At the ML-r²SCAN level, HfTa deposited on a-HfSiO4 (remark: a learned potential made the glass) shows a work of separation with slabs frozen at the interface geometry of 2.81 J/m2.

According to ML-r²SCAN, crystalline ScTaN2 deposited on a-ZrO2 (remark: a learned potential made the glass) has a work of separation with slabs frozen at the interface geometry of 2.48 J/m2.

According to ML-r²SCAN, crystalline WPdC2 on amorphous ZrO2 with 2 O/nm² between them (remark: a learned potential made the glass) has a work of separation with slabs frozen at the interface geometry of 2.71 J/m2.

At the ML-r²SCAN level, crystalline Zr3VC4 deposited on a-ZrO2, interfacial oxygen 4.5 nm⁻² (remark: a learned potential made the glass) shows a work of separation with slabs frozen at the interface geometry of 3.93 J/m2.

According to ML-r²SCAN, crystalline HfZrN2 deposited on a-ZrO2 (remark: a learned potential made the glass) has a work of separation with slabs frozen at the interface geometry of 2.41 J/m2.

At the ML-r²SCAN level, Au3Tl deposited on a-HfSiO4 (remark: a learned potential made the glass) shows a work of separation with slabs frozen at the interface geometry of 0.27 J/m2.

According to ML-r²SCAN, Ni3La deposited on a-HfO2 (remark: a learned potential made the glass) has a work of separation with slabs frozen at the interface geometry of 2.49 J/m2.

At the ML-r²SCAN level, crystalline TcW on amorphous Al2O3 (remark: a learned potential made the glass) shows a work of separation with slabs frozen at the interface geometry of 2.34 J/m2.

At the ML-r²SCAN level, BiBa deposited on a-HfO2 (remark: a learned potential made the glass) shows a work of separation with slabs frozen at the interface geometry of 1.74 J/m2.

According to ML-r²SCAN, Ni3Fe deposited on a-Al2O3 (remark: a learned potential made the glass) has a work of separation with slabs frozen at the interface geometry of 1.61 J/m2.

At the ML-r²SCAN level, Bi3Co deposited on a-SiO2 (remark: a learned potential made the glass) shows a work of separation with slabs frozen at the interface geometry of 0.04 J/m2.

According to ML-r²SCAN, Tl3Si on amorphous HfSiO4 (remark: a learned potential made the glass) has a work of separation with slabs frozen at the interface geometry of 0.33 J/m2.